Neural-network predictions:

BiH6Mo6O28PZn3 (P2_1/c) / ML-r2SCAN meta-GGA / high-frequency edge of the phonon DOS: 3247 cm⁻¹
AlFeMgSe4 (I-4) / ML-r2SCAN+rVV10 / high-frequency edge of the phonon DOS: 386 cm⁻¹
Ga4S5Te6Y3 (Imm2) / ML-r2SCAN+rVV10 / high-frequency edge of the phonon DOS: 380 cm⁻¹
AlInSr2Te5 (Cmc2_1) / ML-r2SCAN+rVV10 / high-frequency edge of the phonon DOS: 354 cm⁻¹